Estimates, from a fitted model

Columns: ML-estimated work function [electronvolts]; ML-estimated maximum zone-centre phonon frequency [meV]; ML-estimated Debye temperature [K]
Sc0.85Er0.15 = 3.41, 27.5, 290
Rb1.9N0.1H0.48TeCl6 = 5.09, 78.9, 150
rhombohedral NiCuO2 (R-3m) = 5.63, 75.3, 440
NiBaSF = 3.39, 40.8, 290
Sr2Se = 2.55, 18.0, 210
Tb3FeIBr10 = 4.42, 28.1, 140
SrTe2Pd2 = 4.31, 22.0, 180
GeAs2H16C6I2 = 4.79, 382, 190
SiV2Te4 = 4.72, 52.0, 210
Ce3Sb4O12 = 4.07, 92.0, 350
tetragonal Nd2Gd (I4/mmm) = 3.09, 14.6, 170
La0.43Sr0.57B6 = 2.61, 140, 850
Ca0.6Sr0.4TiO3 = 4.33, 98.7, 590
Ga3Ge = 4.35, 28.4, 280
GeS1.32O0.68 (P-3m1) = 5.54, 101, 280
Bi1.75Sb0.25Te1.27Se1.73 (R-3m) = 5.21, 20.5, 170